Machine-learning estimates, not calculations

a film of Co₂AlSi₂ (0001) on PdCoO₂ (01-12) was studied in estimated r²SCAN+rVV10, where its W_sep equals 2.25 J m⁻².
I41/amd YSi2(001) on Fm-3m NbC(100) was studied in estimated r²SCAN+rVV10, where its W_sep equals 1.45 J m⁻².
a film of Ru (0001) on BeO (0001)B was studied in estimated r²SCAN+rVV10 (remark: this method failed a lab check: work of separation), where its W_sep equals 1.66 J m⁻².
a film of AlB2-type YSi₂ (11-20) on CaMg₂Bi₂ (0001) was studied in estimated r²SCAN+rVV10 (remark: this method failed a lab check: work of separation), where its W_sep equals 0.95 J m⁻².
Within estimated r²SCAN+rVV10, a film of PrB₆ (111) on InGaO₃ (0001) (remark: this method failed a lab check: work of separation) is found to have a W_sep of 1.33 J m⁻².
a film of FeNi₃ (110) on Nb₃B₂ (100) was studied in estimated r²SCAN+rVV10, where its W_sep equals 4.41 J m⁻².
Within estimated r²SCAN+rVV10, Fm-3m Ni(111) on I-42d CuAlSe2(101) (remark: this method failed a lab check: work of separation) is found to have a W_sep of 1.73 J m⁻².
Within estimated r²SCAN+rVV10, C2/c Ta2O5(110) on F-43m BP(110) is found to have a W_sep of 0.83 J m⁻².